Machine-learning estimates for possibly hypothetical materials (not first-principles results).

We ran ML-r2SCAN+rVV10 on (Nb$_2$O$_5$)$_{0.282}$(SiO$_2$)$_{0.372}$(BaO)$_{0.346}$ glass (remark: a learned potential made the glass) and found that its Young modulus is 55 GPa.

When glassy Co$_{63}$Fe$_{28}$Nb$_9$ is calculated with ML-DFT-r2SCAN (remark: a learned potential made the glass; the modulus is about 15% above a fully relaxed glass's), the Young modulus is 159 GPa.

When (ZnO)$_{0.754}$(In$_2$O$_3$)$_{0.093}$(SnO$_2$)$_{0.153}$ glass is calculated with ML-r2SCAN+rVV10 (remark: a learned potential made the glass), the Young modulus is 103 GPa.

We ran ML-r2SCAN+rVV10 on Si$_{0.94}$Zr$_{0.06}$O$_{0.633}$N$_{0.911}$ glass (remark: a learned potential made the glass) and found that its Young modulus is 179 GPa.

We ran ML-DFT-r2SCAN on glassy Co$_{79}$Hf$_7$B$_{14}$ (remark: a learned potential made the glass; the modulus is about 15% above a fully relaxed glass's) and found that its Young modulus is 164 GPa.

When As$_{43}$Sb$_8$Te$_{33}$Se$_{16}$ glass is calculated with ML-r2SCAN+rVV10 (remark: a learned potential made the glass), the Young modulus is 19.6 GPa.

When Si$_{21}$C$_{54}$H$_{25}$ glass (at.%, 1.998 g/cm3) is calculated with ML-r2SCAN+rVV10 (remark: a learned potential made the glass), the Young modulus is 123 GPa.

When amorphous Si92C8 at 2.349 g/cm³ is calculated with ML-r2SCAN+rVV10 (remark: a learned potential made the glass), the Young modulus is 124 GPa.